These calculated values have been blurred a little, so none is exact

monoclinic HfO2, Lu atom occupying a Hf site paired with a S atom occupying an O site by approximate HSE06 (remark: the host may rearrange around Lu_Hf–S_O(+5); Lu_Hf–S_O(+5) may not be converged; a level of Lu_Hf–S_O may be missing) → thermodynamic charge transition level (+5/+3) from the valence band 1.55 eV
alpha-Al2O3 in R-3c, Cl on O's site next to Hf on Al's site by approximate HSE06 (remark: Cl_O–Hf_Al(0) has rearranged away from the named sites; the host may rearrange around Cl_O–Hf_Al(0)) → transition level above valence band (+1/0) 6.27 eV